These calculated values have been blurred a little, so none is exact

Crystal; System; Method; Binding energy (positive if they attract) (Te_As(+1) + v_As(+1) + 2 e⁻ → Te_As–v_As(0)) [eV]
CuAu-I ordered InGaAs2; V_As vacancy beside tellurium substituting for arsenic, an ordered alloy; approximate HSE06; 0.11